Surrogate-model predictions

crystal; theory; remark; ideal work of separation (W_sep) [J/m2]
ReO3-type UO3(100) covered by tetragonal BaNb4O6(001); ML-estimated r²SCAN+rVV10; this method failed a lab check: work of separation; 1.63
tetragonal TiAl3(001) covered by hexagonal Co(10-11); ML-estimated r²SCAN+rVV10; -; 4.2
trigonal GeO2(10-10) covered by face-centered cubic Pt(111); ML-estimated r²SCAN+rVV10; this method failed a lab check: work of separation; 2.63
Pm-3m TmIn3(110) on P63/mmc VP(10-10); ML-estimated r²SCAN+rVV10; -; 1.91